These calculated values have been blurred a little, so none is exact.

The entry for Be on Ga's site next to Si on Sb's site in zinc-blende GaSb (F-43m) records the approximate hybrid DFT (HSE06) binding energy Eb for n-type limit, EF = Ec (isolated defects minus complex) as -0.43 eV.
System: a pair made of a substitutional boron impurity and the cobalt interstitial in c-Si; functional: approximate hybrid DFT (HSE06); binding energy Eb for n-type limit, EF = Ec (isolated defects minus complex): about 0.20 eV.
The approximate hybrid DFT (HSE06) result for the binding energy Eb for n-type limit, EF = Ec (isolated defects minus complex) of a pair made of a lutetium-on-hafnium substitution and a silicon-on-hafnium substitution in m-HfO2 (remark: some electrons of Lu_Hf–Si_Hf(-3) may be the host's own; some electrons of Si_Hf(-2) may be the host's own) is about -0.55 eV.
Note on Cd on Ga's site next to interstitial Li in wurtzite GaN (P63mc): binding energy Eb for EF = Ev + Eg/2 (isolated defects minus complex) with approximate hybrid DFT (HSE06) is about 0.44 eV.
The binding energy Eb for Ge_{Si} (q = 0) + O_{i} (q = 0) -> (Ge_{Si}-O_{i}) (q = 0) (isolated defects minus complex) that approximate DFT (r2SCAN) assigns to Ge on Si's site next to interstitial O in 4H-SiC (P63mc) is -0.4 eV.
In the case of a pair made of a gallium-on-silicon substitution and a nitrogen-on-oxygen substitution in low quartz (O2Si), the binding energy Eb for n-type limit, EF = Ec (isolated defects minus complex) from approximate hybrid DFT (HSE06) is about -1.5 eV.
When a pair made of an aluminum-on-lanthanum substitution and a fluorine-on-oxygen substitution in hexagonal La2O3 is treated with approximate hybrid DFT (HSE06), the binding energy Eb for EF = Ev + Eg/2 (isolated defects minus complex) is about 0.03 eV.
Next is a pair made of a carbon-on-oxygen substitution and a niobium-on-hafnium substitution in monoclinic HfO2, where approximate PBE0 puts the binding energy Eb for C_{O} (q = -2) + Nb_{Hf} (q = +1) -> (C_{O}-Nb_{Hf}) (q = -1) (isolated defects minus complex) at about 1.50 eV.
The entry for a pair made of a lanthanum-on-hafnium substitution and a lanthanum-on-zirconium substitution in HfO4Zr (Pc, ordered alloy structure) records the approximate PBE0 binding energy Eb for La_{Hf} (q = -1) + La_{Zr} (q = -1) -> (La_{Hf}-La_{Zr}) (q = -2) (isolated defects minus complex) as about -0.11 eV.
In the case of a pair made of a substitutional boron impurity and a substitutional silicon impurity in C (Fd-3m), the binding energy Eb for B_{C} (q = -1) + Si_{C} (q = 0) -> (B_{C}-Si_{C}) (q = -1) (isolated defects minus complex) from approximate hybrid DFT (HSE06) is about -1.3 eV.
Next is a pair made of an aluminum-on-zirconium substitution and the hydrogen interstitial in baddeleyite (O2Zr), where approximate DFT (r2SCAN) puts the binding energy Eb for Al_{Zr} (q = -1) + H_{i} (q = -1) -> (Al_{Zr}-H_{i}) (q = -2) (isolated defects minus complex) at about 0.24 eV.
The short answer is that the approximate hybrid DFT (HSE06) binding energy Eb for Hf_{Ga} (q = +1) + Mg_{Ga} (q = -1) -> (Hf_{Ga}-Mg_{Ga}) (q = 0) (isolated defects minus complex) for a pair made of a hafnium-on-gallium substitution and a magnesium-on-gallium substitution in β-Ga2O3 is about 0.58 eV.
Checked the approximate DFT (r2SCAN) binding energy Eb for Li_{Ga} (q = +1) + Zn_{Ga} (q = -1) -> (Li_{Ga}-Zn_{Ga}) (q = 0) (isolated defects minus complex) for Li on Ga's site next to Zn on Ga's site in β-Ga2O3 (C2/m) and got 0.5 eV.
Next is Al on Mg's site next to Ga on Mg's site in MgO (Fm-3m), where approximate hybrid DFT (HSE06) puts the binding energy Eb for Al_{Mg} (q = +1) + Ga_{Mg} (q = +1) -> (Al_{Mg}-Ga_{Mg}) (q = +2) (isolated defects minus complex) at -0.42 eV.
This section concerns F on O's site next to interstitial O in HfZrO4 (Pc, an ordered alloy) (remark: the host may rearrange around F_O–O_i(+2)), whose binding energy Eb for F_{O} (q = +1) + O_{i} (q = +1) -> (F_{O}-O_{i}) (q = +2) (isolated defects minus complex) in approximate PBE0 is 0.0 eV.
The approximate hybrid DFT (HSE06) data give the binding energy Eb for n-type limit, EF = Ec (isolated defects minus complex) for a pair made of a carbon-on-oxygen substitution and a niobium-on-hafnium substitution in monoclinic HfO2 (P21/c) as -0.7 eV.
